Ca2BiI in R-3m, (10-11) surface; ML-r2SCAN meta-GGA; ionization potential (IP): 3.98 eV
neodymium ferrite (NdFeO3) in Pnma, (112)-oriented surface; ML-r2SCAN meta-GGA (remark: 4f levels left out); ionization potential (IP): 5.52 eV
LiBe4Sb3 (010) surface in Cmcm; ML-r2SCAN meta-GGA; ionization potential (IP): 4.14 eV
Na2PaBr6 (311) surface in P42/mnm; ML-r2SCAN+rVV10; ionization potential (IP): 4.82 eV
Ni3Fe3SbSi2O14 (10-10) surface in P321; ML-r2SCAN+U+rVV10; ionization potential (IP): 6.88 eV
calcium metavanadate (CaV2O6) in P63/mcm, (10-12)-oriented surface; ML-r2SCAN meta-GGA; ionization potential (IP): 7.62 eV
PrNb3O9 (010) surface in P21/m; ML-r2SCAN meta-GGA (remark: 4f levels left out); ionization potential (IP): 6.92 eV
SrCaO2 (101) surface in Pnma; ML-r2SCAN meta-GGA; ionization potential (IP): 3.44 eV